These calculated values have been blurred a little, so none is exact

approximate HSE predicts that the Be_C–Sn_C complex in C (#227) has a (0/+) charge transition level above the VBM of 0.14 eV.
approximate HSE gives the P_Si–V_C complex in β-SiC a binding energy for P_Si⁺ + V_C²⁺ → (P_Si–V_C)³⁺ (positive = bound) of -0.92 eV.
approximate HSE gives the Zn_Ga–Fᵢ complex in GaN (remark: Zn_Ga–F_i(+1) can rearrange into a lower defect; Zn_Ga–F_i can rearrange into a lower defect) a (0/+) charge transition level above the VBM of 0.27 eV.
approximate HSE predicts that O vacancy in bixbyite In2O3 (Ia-3) has a (+/2+) charge transition level above the VBM of 2.25 eV.
approximate HSE predicts that the Sr_Hf–Zr_Hf complex in monoclinic HfO₂ (remark: the host may rearrange around Sr_Hf(0)) has a binding energy for Sr_Hf⁰ + Zr_Hf⁰ → (Sr_Hf–Zr_Hf)⁰ (positive = bound) of -0.64 eV.
approximate HSE predicts that the Ca_Al–Hf_Al complex in alpha-Al₂O₃ has a binding energy for Ca_Al⁻ + Hf_Al⁰ → (Ca_Al–Hf_Al)⁻ (positive = bound) of 0.24 eV.
approximate HSE predicts that the C_O–Ca_Zr complex in baddeleyite (ZrO₂) has a binding energy for C_O²⁻ + Ca_Zr²⁻ → (C_O–Ca_Zr)⁴⁻ (positive = bound) of -1.24 eV.
approximate HSE predicts that the N_P–Hᵢ complex in InP has a binding energy for N_P⁰ + Hᵢ⁺ → (N_P–Hᵢ)⁺ (positive = bound) of 1.36 eV.